Output of a DFT surrogate for real and hypothetical materials (not first-principles results)

compound & theory & remark & electron barrier [eV] \\
\hline
MnAs(101̄0) deposited on SiC(110) [F4̄3m] & ML-r²SCAN+rVV10 with HSE06 band edges & this method failed a lab check & 0.5 \\